# Output of a DFT surrogate for possibly hypothetical materials (not simulated directly)

We ran ML-r2SCAN+rVV10 on Ni8H9NO9Mo [#2] and found that its average electron effective mass is 6.0 m_0. When MgAl4S7 [#31] is calculated with ML-DFT-r2SCAN, the average electron effective mass is 0.54 m_0. When C16H18Cl2O2Sn [#2] is calculated with ML-r2SCAN+rVV10, the average electron effective mass is 5.6 m_0. We ran ML-r2SCAN+rVV10 on CuPuCl6 [#12] and found that its average electron effective mass is 6.3 m_0. We ran ML-r2SCAN+rVV10 on Hg2TiS4 [P21/m] and found that its average electron effective mass is 1.13 m_0. When Ba3Sr2Ca4Mg3Si6O24 [#143] is calculated with ML-DFT-r2SCAN, the average electron effective mass is 0.46 m_0. When InSnI3 [R3c] is calculated with ML-r2SCAN+rVV10, the average electron effective mass is 0.67 m_0. When BaSr2O3 [#65] is calculated with ML-DFT-r2SCAN, the average electron effective mass is 0.54 m_0. We ran ML-r2SCAN+U+rVV10 on Rb6MnCl8 [Fm-3m] and found that its average electron effective mass is 0.52 m_0. When PbCaCrF7 [P21/c] is calculated with ML-r2SCAN+U, the average electron effective mass is 6.9 m_0. When Ba2Y4GaBSe11 [#1] is calculated with ML-r2SCAN+rVV10, the average electron effective mass is 0.99 m_0. We ran ML-DFT-r2SCAN on Rb2Ca2HfTiGe2S12 [#13] and found that its average electron effective mass is 4.6 m_0. When Rb2Ag2HfSe3S [#2] is calculated with ML-r2SCAN+rVV10, the average electron effective mass is 0.37 m_0. When La8Ti3SnO20 [P21] is calculated with ML-DFT-r2SCAN, the average electron effective mass is 5.5 m_0. We ran ML-r2SCAN+rVV10 on Li8Cr7BiSe16 [#2] and found that its average electron effective mass is 2.12 m_0. When MgZn2BeS4 [#7] is calculated with ML-r2SCAN, without spin-orbit coupling, over all directions, the average electron effective mass is 0.264 m_0.